Output of a DFT surrogate.

ML-r²SCAN predicts that monoclinic PtCuTeO<sub>6</sub> (space group C2/c, no. 15) has an estimated band gap E<sub>g</sub> of 0.71 eV.
ML-r²SCAN predicts that Sr4NbZn2Ga2Pd2 (space group I4/mmm) has an estimated band gap E<sub>g</sub> of 0.00 eV.
ML-r2SCAN+rVV10 predicts that ZrO<sub>2</sub>–MgO–CaO–WO<sub>3</sub> glass (57 mol% ZrO<sub>2</sub>, 22 mol% MgO, 16 mol% CaO, 5 mol% WO<sub>3</sub>) (remark: a learned potential made the glass) has a Young's modulus of elasticity of 118 GPa.
ML-r2SCAN with HSE06's shift predicts that Ge<sub>20</sub>As<sub>46</sub>Sb<sub>6</sub>Te<sub>28</sub> glass (at.%) (remark: a learned potential made the glass; this method failed a lab check) has an estimated E<sub>Tauc</sub> of 0.58 eV.
ML-r²SCAN gives CsKCu2TeS (space group Pmmn) a r2SCAN-calculated ε<sub>inf</sub> of 4.47.
ML-r²SCAN predicts that a dilute Se impurity in face-centered cubic Rh has an E<sub>sol</sub> relative to the pure solute element of 1.02 eV.
ML-r²SCAN gives monoclinic Hf<sub>3</sub>Th<sub>2</sub>Sc<sub>5</sub>C<sub>4</sub>N<sub>6</sub> (space group Cm, no. 8) an estimated band gap E<sub>g</sub> of 0.00 eV.
an ML model of a dielectric-dependent hybrid with spin–orbit coupling predicts that β-Al1.25In0.25Ga0.5O3/β-Al0.75Ga1.25O3 on β-Al0.75In0.5Ga0.75O3(001) (remark: this method failed a lab check) has a conduction-band offset (β-Al<sub>0.75</sub>Ga<sub>1.25</sub>O<sub>3</sub> minus β-Al<sub>1.25</sub>In<sub>0.25</sub>Ga<sub>0.5</sub>O<sub>3</sub>) of -0.06 eV.
ML-r2SCAN+rVV10 gives monoclinic InScSe<sub>2</sub> (space group P2<sub>1</sub>/m, no. 11) an average electron effective mass of 0.50 m0.
ML-r²SCAN predicts that orthorhombic Ga<sub>2</sub>CaO<sub>4</sub> (0 0 1) (space group P2<sub>1</sub>2<sub>1</sub>2<sub>1</sub>, no. 19) has a VBM depth below vacuum of 5.96 eV.
ML-r²SCAN gives Ba3Ir2Ga3 (space group Cmcm) an estimated band gap E<sub>g</sub> of 0.00 eV.
ML-HSE06 gives orthorhombic Be<sub>4</sub>PNSe (space group Cmcm, no. 63) a clamped-ion dielectric permittivity ε(∞) of 6.85.
ML-r²SCAN gives the Au–Al antisite pair in cubic AuAl<sub>3</sub> (space group Pm-3n, no. 223) (charge: 0) a formation energy of a pair of neighbouring anti-site defects of 0.93 eV.
ML-r2SCAN+rVV10 predicts that cubic Au (110) on tetragonal Cu<sub>2</sub>ZnSnS<sub>4</sub> (100), coincidence cell 2 (remark: this method failed a lab check) has a work of separation per unit area of 1.29 J/m2.
ML-r2SCAN+rVV10 predicts that tetragonal NbPd<sub>3</sub> (001) on orthorhombic BaZnF<sub>4</sub> (010) (remark: this method failed a lab check) has a work of separation per unit area of 0.91 J/m2.
ML-r2SCAN with HSE06 band edges predicts that Am on Na's site in Na5AmO6 (space group C2/m) (in the growth that favours it most) (remark: further charges may be stable) has a formation energy ΔE<sub>f</sub> with the Fermi level at the center of the bandgap of 0.37 eV.
ML-HSE06 gives monoclinic MoF<sub>5</sub> (space group C2/m, no. 12) a clamped-ion dielectric permittivity ε(∞) of 2.42.
ML-r2SCAN+rVV10 gives amorphous Hf64Nb18Sc13Zr5 oxide (remark: a learned potential made the glass) a volumetric mass density of 7.74 g cm⁻³.
ML-r²SCAN predicts that monoclinic Au<sub>3</sub>NiGa<sub>17</sub> (space group C2/m, no. 12) has an α<sub>V</sub>/3 at room temperature of 18.1 ×10⁻⁶ K⁻¹.
ML-r2SCAN+rVV10 with HSE06 band edges predicts that Fd-3m ZrW2(111) on Pmc21 InGaN2(100) [wurtzite (11-20)] (remark: this method failed a lab check) has an E<sub>c</sub> − E<sub>F</sub> at the interface of -0.20 eV.
ML-r²SCAN gives Ca5ZrMg6 (space group Immm) a shear modulus of 17.4 GPa.
ML-r²SCAN predicts that rhombohedral BiPd<sub>4</sub>Mg<sub>3</sub> (space group R-3m, no. 166) has a plasma frequency ω<sub>p</sub> of 5.09 eV.
ML-r2SCAN+rVV10 predicts that triclinic C<sub>20</sub>H<sub>28</sub>N<sub>2</sub>O<sub>10</sub> (space group P-1, no. 2) has an estimated band gap E<sub>g</sub> of 3.05 eV.
ML-r²SCAN gives TiMn4Al8 (space group I4/mmm) an estimated band gap E<sub>g</sub> of 0.00 eV.
ML-r2SCAN+U predicts that rhombohedral CaCo<sub>3</sub>C<sub>4</sub>O<sub>12</sub> (space group R3, no. 146) has a shear modulus of 38.1 GPa.
ML-HSE06 predicts that the (100) surface of Na2CeMnSe4 (space group Imm2) (from the bulk band edges) has a VBM depth below vacuum of 5.46 eV.
ML-r2SCAN+rVV10 gives hexagonal V<sub>2</sub>AlC (0001) on tetragonal TiGa<sub>3</sub> (112) (remark: this method failed a lab check) a work of separation per unit area of 4.44 J/m2.
ML-r²SCAN predicts that amorphous Te45Sr55 (remark: a learned potential made the glass; the modulus is about 15% above a fully relaxed glass's) has a Young's modulus of elasticity of 28.7 GPa.
ML-r²SCAN gives the (001) surface of Ta4GeB (space group P4/mcc) an E<sub>vac</sub> − E<sub>F</sub> of 4.74 eV.
ML-r2SCAN+rVV10 with HSE06 band edges gives Pb (111) in contact with fluorite-type CeO<sub>2</sub> (110) an E<sub>c</sub> − E<sub>F</sub> at the interface of 0.94 eV.
ML-r²SCAN gives amorphous SiO<sub>2</sub>/HfO<sub>2</sub> with a mixed-oxide dipole layer (75% Ho, 25% Ca) (remark: a learned potential made the glass; this method failed a lab check; the HfO2 is largely crystalline) a threshold-voltage change (ΔV<sub>TH</sub>) of -0.503 V.
ML-r²SCAN predicts that rhombohedral Ni<sub>2</sub>Mn<sub>4</sub>MgY (space group R-3m, no. 166) has a plasma frequency ω<sub>p</sub> of 2.78 eV.